The following values are all machine-learning estimates of the named functional's results, rather than calculations or measurements. Some random noise has been added.

Note on an interface holding a sheet density of 5.6e14 Cl atoms per cm² between Au (111) and VSi2 (0001) (remark: this method has passed no lab check, and failed one on pairs that react): relaxed separation work with ML-predicted r2SCAN+rVV10 is 0.4 J/m2.
ML-predicted r²SCAN relaxed film-substrate work of separation for the Co (0001)/MgGa2O4 (001) interface with Mg at 1/4 monolayer coverage (remark: not checked against measurements): about 1.9 J/m2.
Our ML-predicted r2SCAN+rVV10 estimate of the relaxed work of separation for Re (0001) on MoC (10-10) with 4.9e14 C atoms per square centimetre trapped beneath the film (remark: this method has passed no lab check, and failed one on pairs that react) is 4.5 J/m2.
The ML-predicted r2SCAN+rVV10 functional places the work of separation (relaxed separated slabs minus the joined interface, per unit area, with the impurity on its preferred side) for Co (0001) on CaF2 (111) with H at an areal density of 3.9 nm^-2 trapped beneath the film (remark: this method failed a lab check: a work of adhesion's change between two substrates) at 0.46 J/m2.
For a layer of In (101) on a substrate of NaF (001) with 1.0e15 C atoms per square centimetre sandwiched between them (remark: this method failed a lab check: a work of adhesion's change between two substrates), the separation energy per unit area (after relaxation, impurity kept on the side that minimizes the energy) expected from ML-predicted r2SCAN+rVV10 is 0.4 J/m2.
Checked the ML-predicted r²SCAN interfacial work of separation (both surfaces relaxed, impurity retained by the one that binds it more strongly) for Al (111)/MoO2 (010) with O at an areal density of 11.2 nm^-2 between film and substrate (remark: not checked against measurements) and got 1.80 J/m2.
The relaxed separation work (lower of the values for leaving the impurity on the film or on the substrate) obtained with ML-predicted r2SCAN+rVV10 for the Pd (111)/α-cristobalite-structured SiO2 (101) interface after the addition of 0.58 ML of B (remark: this method failed a lab check: a work of adhesion's change between two substrates) is 0.4 J/m2.
Modelling a film of Pt (111) on RuO2 (100) with 11.5 atoms/nm² of Al at the interface (remark: not checked against measurements) with ML-predicted r²SCAN, one finds that the work of separation (relaxed, with the impurity staying on whichever surface gives the lower energy) is 3.3 J/m2.
What does ML-predicted r²SCAN give for the relaxed work of separation (impurity left on the energetically preferred surface) of Au (111) on TaSi2 (11-21) with Cr at 0.62 monolayer coverage trapped beneath the film (remark: not checked against measurements)? 3.10 J/m2.
